# Machine-learning estimates for real and hypothetical materials (not first-principles results)

Sc5Ni2Pd in I4/mcm
functional: ML-r²SCAN
average volume per atom: 18.7 A^3/atom

Ca1 La2 O6 Si1 in Cc
functional: ML-r²SCAN
average volume per atom: 14.2 A^3/atom